Machine-learning estimates

Calculations on Y3Ge8Ni (space group R-3m, No. 166) with ML-DFT (r2SCAN) yield a rms Fermi velocity of 6.50 ×10⁵ m/s.